Surrogate-model predictions

formula, theory, remark, work of interfacial separation [J/m2]
Pm-3m ThRh3(111) on P21/c MoO2(100), ML-r2SCAN+rVV10, -, 2.2
Pm-3m TmAu(110) on C2/m Nb2Se(001), ML-r2SCAN+rVV10, -, 1.8
Pt6Si5(001) grown on Hf2S(0001), ML-r2SCAN+rVV10, -, 4.4
Pb(110) grown on AlInP2(112) [zincblende (110)], ML-r2SCAN+rVV10, this method failed a lab check: work of separation, 0.8